monoclinic LiSnSbTe3 (P2_1/m) / ML-r2SCAN + SOC / valence spin splitting 0.00 meV